Estimates, from a fitted model

# ML-estimated Young's modulus [GPa]; ML-estimated atomic volume Ω [Å³]; ML-estimated nanoindentation hardness [GPa]; ML-estimated thermal conductivity k [W/(m K)]
Zr₂Al₀.₆Pb₀.₄C (zirconium aluminum lead carbide) is 210 17.50 4.98 20
MgZrP₂ (magnesium zirconium phosphide) is 140 19.05 6.9 11
Zn₈Cd₂SiSe₂S₁₀ is 74 20.9 2.65 1.8
intermetallic Nb₀.₂₉₇Al₀.₃₃₅V₀.₀₃₃Fe₀.₃₃₅ is 220 14.43 10.0 6.7
LuS₂ (lutetium sulfide) is 120 19.21 4.89 2.8
intermetallic Sc₀.₉₉Zr₀.₀₁ (P6₃/mmc, hexagonal) is 76 25.0 0.72 16
intermetallic Ni₀.₀₉Pt₀.₉₁ is 200 14.71 1.25 53
Mo3N2 is 390 11.03 17.1 22
SmNO₃ is 76 12.93 2.63 1.7
Zr0.54Nb0.187Mn0.033Mo0.24C is 410 11.83 23.0 16
CeGe₀.₁₅Sn₂.₈₅ is 77 26.2 1.32 18
PbTe₀.₂Cl₀.₈ is 33 29.6 0.61 2.1
Ta₀.₃V₀.₇C (tantalum vanadium carbide) is 480 9.82 32.2 28
intermetallic Ta₀.₃₈Mn₂.₆₂ is 210 12.82 7.8 10
intermetallic Ti₀.₆₁In₀.₃₉ is 120 19.12 3.66 3.1
intermetallic Er₃.₆Tm₀.₄Fe₀.₆₇Ga₁₂ is 130 18.26 3.96 18